Estimates for ideal, clean interfaces

Compound & Theory & Remark & Work of separation per unit area [J m⁻²] \\
\hline
Fd-3m LaRh2(100) on R-3m Bi2GeTe4(0001) & ML-estimated r2SCAN+rVV10 & this method failed a lab check: work of separation & 1.72 \\